Properties predicted by machine learning:

compound	space group	theory	static dielectric constant
orthorhombic magnesium metaniobate (MgNb2O6)	No. 60	ML-r2SCANh	20
monoclinic Ta3O6N	No. 8	ML-PBE0	30
CuAlSi2P4	I-4	ML-r2SCAN and r2SCAN+rVV10	11
Mg3TiO5	P3	ML-r2SCAN+rVV10	18